Every entry in this file is a machine-learned estimate of what the listed functional would return, not a calculated or measured result. Some random noise has been added.

The value we adopt for the ML-r2SCAN bulk-to-interface transfer energy (dopant energy at the best interface site minus that in the semiconductor) of the Ag interstitial located at the Si(111)/ScSi (CrB type) boundary (remark: an idealized interface) is -1.5 eV.
Modelling a single Zr interstitial at an interface site in the ZrIr3/SiGe(001) stack (remark: an idealized interface) with ML-r2SCAN, one finds that the best-site segregation energy (interface minus semiconductor interior) is -3.0 eV.
Within ML-r2SCAN, the dopant segregation energy for C at a site normally held by Ge at the interface that Ge(001) forms with GdSi (remark: an idealized interface) comes to -2.21 eV.
The ML-r2SCAN data give the interface segregation energy (lowest-energy interface site minus semiconductor bulk site) for HfGe2 (C49) on Si(001) with substitutional In on the Si site at the interface (remark: an idealized interface) as -1.53 eV.
The short answer is that the ML-r2SCAN segregation energy (final minus initial energy as the dopant leaves the semiconductor interior for the best interface site) for a single F interstitial at the Ge(001) face beneath a layer of amorphous Sc0.9Si0.1O1.55 (remark: an idealized interface; a learned potential made the glass) is about -1.0 eV.
If you need the segregation energy (minimum dopant energy over interface sites minus its energy within the semiconductor) for an extra Pt atom between lattice sites at the junction of Sc and Si(001) (remark: an idealized interface), ML-r2SCAN gives -3.69 eV.
For an extra C atom between lattice sites at the junction of La2Ni3 and Si(110) (remark: an idealized interface), ML-r2SCAN gives the dopant segregation energy as -2.6 eV.
For reference, the ML-r2SCAN best-site segregation energy (interface minus semiconductor interior) for the Zr interstitial at the junction of Zr (hcp) and Ge(001) (remark: an idealized interface) is -4.0 eV.
The segregation energy per atom (most stable interface position minus a position inside the semiconductor) for an extra Ti atom between lattice sites at the boundary between Si(001) and a film of Ir (remark: an idealized interface), according to ML-r2SCAN, is about -2.03 eV.
Density functional theory with ML-r2SCAN puts the dopant segregation energy (best interface site relative to the semiconductor interior, negative if the interface is preferred) for substitutional Sb on the Si site at the plane of contact between Ir (fcc) and Si(111) (remark: an idealized interface) at about -1.04 eV.
Checked the ML-r2SCAN dopant segregation energy (positive if the dopant prefers the semiconductor interior to every interface site) for the Mo2B/Si(001) heterointerface hosting a single Al atom replacing Si (remark: an idealized interface) and got -1.3 eV.
For the Nb3Au (relaxed from COD 1510254)/SiGe(001) interface with the Li_i defect (remark: an idealized interface), the interface segregation energy expected from ML-r2SCAN is -0.7 eV.
Applied to one Ga atom in place of a host Si atom at the buried interface of Tm-covered SiGe(001) (remark: an idealized interface), ML-r2SCAN gives the bulk-to-interface segregation energy as -0.6 eV.
Turning to the C_i defect at the Si(001) face beneath a layer of Y5Ge3 (remark: an idealized interface), the ML-r2SCAN segregation energy (best interface site versus semiconductor bulk, negative values favour pile-up) amounts to about -3.2 eV.
The ML-r2SCAN value of the interface segregation energy (lowest-energy interface site minus semiconductor bulk site) for one Ta atom in an interstitial position at the Si(110) face beneath a layer of HfN (rock salt) (remark: an idealized interface) is -1.8 eV.
For Be at a site normally held by Si where Pb meets Si(111) (remark: an idealized interface), the minimum segregation energy (interface minus semiconductor interior, at the most favourable site) at the ML-r2SCAN level of theory is about -1.2 eV.
